Surrogate-model predictions

Q: What does ML-estimated r²SCAN+rVV10 give for NaBr (110) on TiS<sub>3</sub> (10-1)?
A: The separation work is 0.3 J/m2.

Task: estimate the ML-estimated r²SCAN+rVV10 result for Cmcm TaB(111) on Fm-3m LiCl(100) (remark: this method failed a lab check: work of separation).
Answer: separation work 0.7 J/m2

Q: What does ML-estimated r²SCAN+rVV10 give for HgIn (11-20) on Pa (101)?
A: The separation work is 2.3 J/m2.

Q: What does ML-estimated r²SCAN+rVV10 give for Imm2 Cu2SnTe3(101) on Im-3m W(100)?
A: The separation work is 3.1 J/m2.

Task: estimate the ML-estimated r²SCAN+rVV10 result for hexagonal Co (0001) on HfW<sub>2</sub> (111).
Answer: separation work 4.9 J/m2

Q: What does ML-estimated r²SCAN+rVV10 give for Pm-3m HfRu(110) on P63/mmc YSF(10-10) (remark: this method failed a lab check: work of separation)?
A: The separation work is 1.4 J/m2.

Task: estimate the ML-estimated r²SCAN+rVV10 result for a Mg (0001)/rutile-structured TiO<sub>2</sub> (101) stack (remark: this method failed a lab check: a work of adhesion's change between two substrates).
Answer: ideal work of separation (W<sub>sep</sub>) 1.3 J/m2

Q: What does ML-estimated r²SCAN+rVV10 give for ErMg (100) on ferroelectric orthorhombic HfO<sub>2</sub> (100) (remark: this method failed a lab check: work of separation)?
A: The separation work is 2.2 J/m2.